These calculated values have been blurred a little, so none is exact

Formula  Case  Functional  Remark  E(+3/+2) − E_VBM [eV]
monoclinic HfO2  W on the Hf site beside Ca in place of one Hf atom  approximate HSE06  the host may rearrange around Ca_Hf–W_Hf(+3); the host may rearrange around Ca_Hf–W_Hf(+2)  -0.27